Estimates from a network trained on simulations for materials that may not exist (not first-principles results).

ML-r²SCAN+rVV10 with HSE06 band edges run on R3m InSe(0001) deposited on Pnma BaCu2Se2(001) finished: VBO (InSe relative to BaCu2Se2) = -0.7 eV
ML-r²SCAN+rVV10 with HSE06 band edges run on R-3m SnSb2Te4(0001) on Fm-3m ZrO2(111) finished: VBO (SnSb2Te4 relative to ZrO2) = 3.1 eV
ML-r²SCAN+rVV10 with HSE06 band edges run on P63/mmc MoTe2(0001) deposited on P63/mmc BaNiO3(10-10) finished: VBO (MoTe2 relative to BaNiO3) = 0.8 eV
ML-r²SCAN+rVV10 with HSE06 band edges run on P42/mnm MgTa2O6(101) deposited on Fm-3m ThO2(111) finished: VBO (MgTa2O6 relative to ThO2) = -0.1 eV
ML-r²SCAN+rVV10 with HSE06 band edges run on P4/nmm BaZrN2(001) deposited on C2/c BiVO4(010) finished: VBO (BaZrN2 relative to BiVO4) = 2.3 eV
ML-r²SCAN+rVV10 with HSE06 band edges run on Fm-3m MgS(100) deposited on P-3m1 BaMg2Bi2(0001) finished: VBO (MgS relative to BaMg2Bi2) = -2.7 eV
ML-r²SCAN+rVV10 with HSE06 band edges run on C2/m BaBiO3(111) deposited on P3221 SiO2(01-11) finished: VBO (BaBiO3 relative to SiO2) = 3.3 eV
ML-r²SCAN+rVV10 with HSE06 band edges run on P4/nmm BiOI(001) deposited on R-3 CaSnF6(11-20) finished: VBO (BiOI relative to CaSnF6) = 4.4 eV
ML-r²SCAN+rVV10 with HSE06 band edges run on Pnma SrTa2O6(101) on P21/c HfO2(10-1) finished: VBO (SrTa2O6 relative to HfO2) = -0.3 eV
ML-r²SCAN+rVV10 with HSE06 band edges run on Pm-3m CsPbBr3(100) deposited on Pbca HfO2(010) finished: VBO (CsPbBr3 relative to HfO2) = 3.1 eV
ML-r²SCAN+rVV10 with HSE06 band edges run on Fm-3m CrN(100) on Fm-3m PbS(100) finished: VBO (CrN relative to PbS) = -0.1 eV
ML-r²SCAN+rVV10 with HSE06 band edges run on Fm-3m SrO(100) deposited on R-3m Sb2Te3(0001) finished: VBO (SrO relative to Sb2Te3) = -0.6 eV
ML-r²SCAN+rVV10 with HSE06 band edges run on I-42d MgGeP2(001) on Pnma LaAsTe(001) finished: VBO (MgGeP2 relative to LaAsTe) = -0.5 eV
ML-r²SCAN+rVV10 with HSE06 band edges run on P63mc PbI2(0001) [4H polytype] deposited on Pnma MgB4(101), coincidence cell 2 finished: VBO (PbI2 relative to MgB4) = -2.8 eV
ML-r²SCAN+rVV10 with HSE06 band edges run on I-43d Bi4Ge3O12(100) on P3121 AlAsO4(01-12), fit 2 finished: VBO (Bi4Ge3O12 relative to AlAsO4) = 1.6 eV
ML-r²SCAN+rVV10 with HSE06 band edges run on Pnma GeS(001) on P-3m1 SrMg2Sb2(0001) finished: VBO (GeS relative to SrMg2Sb2) = -0.7 eV
ML-r²SCAN+rVV10 with HSE06 band edges run on P-3m1 CaI2(0001) deposited on Pnma GeS(001) finished: VBO (CaI2 relative to GeS) = -1.8 eV
ML-r²SCAN+rVV10 with HSE06 band edges run on P41212 SiO2(100) on I4/mmm Ba2ZnN2(001) finished: VBO (SiO2 relative to Ba2ZnN2) = -4.4 eV
ML-r²SCAN+rVV10 with HSE06 band edges run on Fm-3m ScN(100) deposited on Fdd2 PtF4(010) finished: VBO (ScN relative to PtF4) = 1.7 eV
ML-r²SCAN+rVV10 with HSE06 band edges run on P-31m SrSb2O6(11-20) on I-42d CuAlTe2(110) finished: VBO (SrSb2O6 relative to CuAlTe2) = -3.6 eV
ML-r²SCAN+rVV10 with HSE06 band edges run on Fd-3m Si(100) deposited on Pnma Ca2Si(100) finished: VBO (Si relative to Ca2Si) = -0.2 eV
ML-r²SCAN+rVV10 with HSE06 band edges run on P-421m BaS3(100) on I-43d Bi4Si3O12(110) finished: VBO (BaS3 relative to Bi4Si3O12) = 1.7 eV
ML-r²SCAN+rVV10 with HSE06 band edges run on C2/c BiO2(100) deposited on I-42d ZnGeAs2(100) finished: VBO (BiO2 relative to ZnGeAs2) = -1.7 eV
ML-r²SCAN+rVV10 with HSE06 band edges run on Pnma LaYO3(001) on Ia-3 Y2O3(110) finished: VBO (LaYO3 relative to Y2O3) = 0.4 eV
ML-r²SCAN+rVV10 with HSE06 band edges run on F-43m ZnS(110) deposited on Pm-3m BaSnO3(100), coincidence cell 2 finished: VBO (ZnS relative to BaSnO3) = 1.2 eV
ML-r²SCAN+rVV10 with HSE06 band edges run on Pnma GdAlO3(110) on P-3m1 Nd2O3(01-11) (remark: 4f levels left out) finished: VBO (GdAlO3 relative to Nd2O3) = -0.8 eV
ML-r²SCAN+rVV10 with HSE06 band edges run on Pm-3m SrTiO3(110) deposited on R-3 ZnPtF6(01-12) finished: VBO (SrTiO3 relative to ZnPtF6) = 1.3 eV
ML-r²SCAN+rVV10 with HSE06 band edges run on Fd-3m C(111) deposited on C2/c Nb2O5(100) finished: VBO (C relative to Nb2O5) = 1.9 eV
ML-r²SCAN+rVV10 with HSE06 band edges run on Pnma SnS(100) deposited on Fm-3m PbSe(110) finished: VBO (SnS relative to PbSe) = -0.1 eV
ML-r²SCAN+rVV10 with HSE06 band edges run on P3121 GeO2(10-11) deposited on P-6m2 GaSe(0001) finished: VBO (GeO2 relative to GaSe) = -3.5 eV
ML-r²SCAN+rVV10 with HSE06 band edges run on Immm Na2PtO2(001) deposited on I-42d CuInSe2(101) finished: VBO (Na2PtO2 relative to CuInSe2) = 0.1 eV
ML-r²SCAN+rVV10 with HSE06 band edges run on P63/mmc MoTe2(0001) deposited on Fddd BaAu2P4(111), coincidence cell 2 finished: VBO (MoTe2 relative to BaAu2P4) = -0.6 eV